Predictions of a model fitted to DFT for possibly hypothetical materials (not calculations).

With an ML model of the study of a defect (r²SCAN, against HSE06's band edges), we obtain for interstitial Zn in Sr3CaO4 (space group Pm-3m) (remark: further charges may be stable) a formation energy of the defect with the Fermi level at mid-gap, under growth conditions that favour it of 2.7 eV.
Calculations on F on S's site in Zn2N2S (space group P63/mmc) (in the growth that favours it most) with ML-r²SCAN with HSE06 band edges (remark: further charges may be stable) yield a formation energy with the Fermi level at midgap of 0.7 eV.
With an ML model of the study of a defect (r²SCAN+rVV10, against HSE06's band edges), we obtain for a substitutional lanthanum impurity at the phosphorus site (LaP) in tetragonal Al2BiP (space group I-42d) (remark: further charges may be stable) a formation energy of the defect with the Fermi level at mid-gap, under growth conditions that favour it of 3.6 eV.
Calculations on a native sodium interstitial (Na_{i}) in orthorhombic Na2(OH)Br (space group Pnma) (in the growth environment that most promotes this defect) with ML-r²SCAN with HSE06 band edges (remark: further charges may be stable) yield a formation energy with the Fermi level at midgap of 0.1 eV.
Calculations on a vacancy on the antimony sublattice (VSb) in tetragonal In2AlSb3 (space group I-4m2) (in the growth environment that most promotes this defect) with ML-r²SCAN with HSE06 band edges (remark: further charges may be stable) yield a formation energy with the Fermi level at midgap of 2.1 eV.
With ML-r²SCAN+rVV10 with HSE06 band edges, we obtain for a substitutional potassium impurity at the barium site (KBa) in monoclinic LiBa2InTe3 (space group P2) (in the growth environment that most promotes this defect) (remark: further charges may be stable) a formation energy with the Fermi level at midgap of 0.0 eV.
Calculations on a substitutional calcium impurity at the yttrium site (CaY) in monoclinic YTaO4 (space group P2/c) with an ML model of the study of a defect (r²SCAN, against HSE06's band edges, with one trapped carrier's self-interaction removed) (remark: further charges may be stable) yield a formation energy of the defect with the Fermi level at mid-gap, under growth conditions that favour it of -0.1 eV.
Calculations on a barium antisite on the vanadium site (Ba_{V}) in monoclinic Ba2V2O7 (space group C2/m) (in the growth environment that most promotes this defect) with ML-r²SCAN with HSE06 band edges (remark: further charges may be stable) yield a formation energy with the Fermi level at midgap of 5.1 eV.
With an ML model of the study of a defect (r²SCAN, against HSE06's band edges, with one trapped carrier's self-interaction removed), we obtain for Ho on Y's site in Ba2Y4As2S11 (space group Fddd) (remark: further charges may be stable) a formation energy of the defect with the Fermi level at mid-gap, under growth conditions that favour it of 0.0 eV.
Calculations on a lithium interstitial defect (Li_{i}) in cubic NbRuSb (space group F-43m) (in the growth environment that most promotes this defect) with ML-r²SCAN with HSE06 band edges (remark: further charges may be stable) yield a formation energy with the Fermi level at midgap of 0.8 eV.
With ML-r²SCAN+rVV10 with HSE06 band edges, we obtain for Zn on Ir's site in K4IrO5 (space group I4) (in the growth that favours it most) (remark: further charges may be stable) a formation energy with the Fermi level at midgap of 2.5 eV.
Calculations on Lu vacancy in CsLuMnS3 (space group Cmcm) (in the growth that favours it most) with ML-r²SCAN with HSE06 band edges (remark: further charges may be stable) yield a formation energy with the Fermi level at midgap of 1.3 eV.
With an ML model of the study of a defect (r²SCAN, against HSE06's band edges), we obtain for a fluorine interstitial defect (F_{i}) in tetragonal SiS2 (space group I-42d) (remark: further charges may be stable) a formation energy of the defect with the Fermi level at mid-gap, under growth conditions that favour it of 1.4 eV.
With ML-r²SCAN with HSE06 band edges, we obtain for N on Te's site in ZnBe3Te4 (space group P-43m) (in the growth that favours it most) (remark: further charges may be stable) a formation energy with the Fermi level at midgap of 2.0 eV.
Calculations on Cd vacancy in CdAu2SnS4 (space group C2/m) with an ML model of the study of a defect (r²SCAN, against HSE06's band edges) (remark: further charges may be stable) yield a formation energy of the defect with the Fermi level at mid-gap, under growth conditions that favour it of 1.5 eV.
Calculations on a substitutional arsenic impurity at the antimony site (AsSb) in tetragonal BeGeSb2 (space group I-42d) with an ML model of the study of a defect (r²SCAN+rVV10, against HSE06's band edges) (remark: further charges may be stable) yield a formation energy of the defect with the Fermi level at mid-gap, under growth conditions that favour it of 0.1 eV.